Surrogate-model predictions

We ran surrogate HSE06 on an Ag_Hf substitution paired with tantalum replacing a hafnium atom in monoclinic HfO2 [P21/c] and found that its binding energy, neutral complex from neutral partners is 4.06 eV.